Note: every value here is a machine-learned estimate of the named method's result; none was calculated or measured. Some random noise has been added.

Entry for As on the Si sublattice at the junction of CuTe (relaxed from COD 1526237) and Si(110) (remark: an idealized interface): ML-r2SCAN segregation energy (best interface site versus semiconductor bulk, negative values favour pile-up) = about -1.4 eV.
If you need the dopant segregation energy (best interface site relative to the semiconductor interior, negative if the interface is preferred) for a single S atom replacing Si sitting between the NiGe film and the SiGe(110) surface (remark: an idealized interface), ML-r2SCAN gives -2.28 eV.
This section concerns the vanadium interstitial at the interface of Si(001) with an overlayer of Zr3In (relaxed from COD 1539279) (remark: an idealized interface), whose bulk-to-interface segregation energy in ML-r2SCAN is -2.2 eV.
Within the ML-r2SCAN approximation, the segregation energy (final minus initial energy as the dopant leaves the semiconductor interior for the best interface site) for F at an interstitial site at an interface site in the Nb/Ge(001) stack (remark: an idealized interface) takes the value -1.3 eV.
Applied to the Cr_i defect located at the Si(111)/ScNi2Ga (relaxed from COD 1523490) boundary (remark: an idealized interface), ML-r2SCAN gives the segregation energy (best interface site versus semiconductor bulk, negative values favour pile-up) as about -1.9 eV.
